At the ML-r2SCAN+rVV10 level, Si0.82Ta0.11W0.07O1.626N0.333 glass (remark: a learned potential made the glass) shows a mass density of 3.46 g/cc.
At the ML-DFT (r2SCAN) level, glassy Co71Fe16Al13 (remark: a learned potential made the glass) shows a mass density of 7.87 g/cc.
At the ML-DFT (r2SCAN) level, amorphous Fe72B19Co9 (remark: a learned potential made the glass) shows a mass density of 7.47 g/cc.
According to ML-r2SCAN+rVV10, Ge14Si45Te15Se26 glass (remark: a learned potential made the glass) has a mass density of 3.84 g/cc.
At the ML-r2SCAN+rVV10 level, 62.1TiO2-20Ta2O5-17.9La2O3 glass (mol%) (remark: a learned potential made the glass) shows a mass density of 5.97 g/cc.
According to ML-r2SCAN+rVV10, amorphous Ge77Mg13Nb10 oxynitride with 38% N (remark: a learned potential made the glass) has a mass density of 4.49 g/cc.
According to ML-r2SCAN+rVV10, 51.8SnO2-14.5In2O3-27.7ZnO-6Al2O3 glass (mol%) (remark: a learned potential made the glass) has a mass density of 6.24 g/cc.
At the ML-r2SCAN+rVV10 level, 36.4Al2O3-28.9B2O3-34.7MgO glass (mol%) (remark: a learned potential made the glass) shows a mass density of 2.69 g/cc.
According to ML-r2SCAN+rVV10, amorphous As82Bi18 oxide (remark: a learned potential made the glass) has a mass density of 5.08 g/cc.
According to ML-r2SCAN+rVV10, Si0.57Mg0.37B0.06O0.751N0.566 glass (remark: a learned potential made the glass) has a mass density of 2.80 g/cc.
According to ML-r2SCAN+rVV10, Sb37Se42S21 glass (remark: a learned potential made the glass) has a mass density of 4.82 g/cc.
At the ML-r2SCAN+rVV10 level, amorphous Sc43In38La19 oxide (remark: a learned potential made the glass) shows a mass density of 5.56 g/cc.
At the ML-r2SCAN+rVV10 level, 61.1SnO2·33.7ZnO·5.3In2O3 glass (remark: a learned potential made the glass) shows a mass density of 6.42 g/cc.
According to ML-DFT (r2SCAN), glassy Mo64Nb21Mg15 (remark: a learned potential made the glass) has a mass density of 8.25 g/cc.
According to ML-r2SCAN+rVV10, Al0.58Hf0.42O1.308N0.268 glass (remark: a learned potential made the glass) has a mass density of 6.41 g/cc.
At the ML-r2SCAN+rVV10 level, 49.3Y2O3-50.7BaO glass (mol%) (remark: a learned potential made the glass) shows a mass density of 5.14 g/cc.